According to ML-r²SCAN+rVV10, TaOsTe4 (Pmn21) has an estimated E_g of 0.00 eV.
According to ML-r²SCANh, NaGd(NH2)4 (C2/c) has an estimated E_g of 4.04 eV.